Surrogate-model predictions for known or invented materials (not first-principles results).

At the ML-HSE level, Rb2Li3H7CO3 in No. 10 shows a predicted band gap of 5.1 eV.

According to an ML model of an optimally tuned hybrid, Li4HfO4 in No. 166 has a predicted band gap of 7.0 eV.